ML-DFT (r2SCAN) predicts that Li₃MgGa₂ in P6₃/mmc, #194 has a Drude plasma energy ħΩ_p of 5.47 eV.

ML-hybrid DFT (HSE06) gives K₃Ce₂AcS₆ in C2/m, #12 an estimated energy gap of 3.24 eV.

ML-HSE06 + SOC gives In0.3125Al0.3125Ga0.375N/In0.1875Ga0.8125N on ZnO(0001) (remark: this method failed a lab check) a CBM of In₀.₁₈₇₅Ga₀.₈₁₂₅N relative to In₀.₃₁₂₅Al₀.₃₁₂₅Ga₀.₃₇₅N of -0.07 eV.

ML-DFT (r2SCAN) gives BZrN in P6̄m2, #187 a room-temperature resistivity of 23.0 uOhm cm.